Estimates, from a fitted model

# ML-estimated volume per atom [Å³/atom]
Nb<sub>2</sub>Cu<sub>2</sub>HO<sub>7</sub>: 11.50
Ba<sub>3</sub>Ca<sub>6</sub>Cd<sub>3</sub>As<sub>8</sub>: 27.7
H<sub>2</sub>Ge<sub>3</sub>N<sub>3</sub>Cl<sub>3</sub>: 17.59
Y3OsC: 21.4
NaBr·2H2O: 13.11
Nb<sub>4</sub>Mn<sub>4</sub>Si<sub>7</sub>: 13.57
TlH<sub>5</sub>NOF<sub>4</sub>: 11.07
In2Mn2GeO7: 12.14
Rh<sub>0.9</sub>Lu<sub>0.1</sub>SbO<sub>4</sub>: 11.20
Y<sub>0.88</sub>La<sub>0.12</sub>NiSb: 21.3
Cr<sub>2</sub>F: 11.95
Mn<sub>2</sub>Fe<sub>2</sub>CuO<sub>7</sub>F<sub>2</sub>: 10.62
GeGa<sub>2</sub>Tb<sub>6</sub>: 26.1
SrDyFe<sub>2</sub>O<sub>5</sub>: 12.44
Cs<sub>3</sub>FeNF<sub>3</sub>: 24.0
Rb<sub>3</sub>Fe<sub>3</sub>Cr<sub>4</sub>H<sub>2</sub>O<sub>17</sub>: 14.79
HfSr<sub>3</sub>F<sub>10</sub>: 14.08
KDy<sub>1.9</sub>Er<sub>0.1</sub>Ag<sub>3</sub>Te<sub>5</sub>: 29.7
Na<sub>6</sub>PClO<sub>5</sub>: 14.48
C<sub>9</sub>Se<sub>2</sub>N<sub>7</sub>ClO<sub>2</sub>: 15.80
Sn21H14Br16O20: 19.79
YbInO<sub>3</sub>: 13.30
B<sub>4</sub>CBr<sub>6</sub>O: 25.8
Cr<sub>3</sub>SiN: 11.03